Values estimated by a neural network.

ZnUO$_4$ (100) surface [Cmmm, no. 65], from the bulk band edges by ML-r2SCAN meta-GGA => ionisation energy 7.15 eV
FrWSbO6 [Pbcn], (010) surface, from the bulk band edges by ML-HSE06 hybrid DFT => ionisation energy 6.31 eV
VNbO$_4$ (310) surface [C2/m, no. 12], from the bulk band edges by ML-r2SCAN meta-GGA => ionisation energy 5.32 eV
Pr3NO3 [Pnma], (101) surface, from the bulk band edges by ML-HSE06 hybrid DFT (remark: 4f levels left out) => ionisation energy 3.88 eV
Fr$_2$ZnSe$_2$ (110) surface [Ibam, no. 72], from the bulk band edges by ML-r²SCAN+rVV10 => ionisation energy 2.94 eV
HfV2ZnSn2O12 [P1], (011) surface, from the bulk band edges by ML-HSE06 hybrid DFT => ionisation energy 8.94 eV
Rb$_2$NaMnCl$_6$ (31$\bar{1}$) surface [C2/m, no. 12], from the bulk band edges by ML-r²SCAN+U => ionisation energy 6.76 eV
Na$_3$Mg$_2$ReF$_{12}$ (107) surface [I4/mmm, no. 139], from the bulk band edges by ML-r²SCAN+U => ionisation energy 6.71 eV
K2MnF6 [P63mc], (10-10) surface, from the bulk band edges by ML-r²SCAN+U => ionisation energy 7.85 eV
Sc$_2$Ga$_2$B$_3$As$_7$ (210) surface [C2, no. 5], from the bulk band edges by ML-HSE06 hybrid DFT => ionisation energy 4.94 eV
DyCrGeO5 [C2/c], (11-1) surface, from the bulk band edges by ML-r2SCAN meta-GGA (remark: 4f levels left out) => ionisation energy 5.60 eV
La$_2$FeGaO$_6$ (10$\bar{1}$1) surface [R$\bar{3}$, no. 148], from the bulk band edges by ML-HSE06 hybrid DFT => ionisation energy 5.73 eV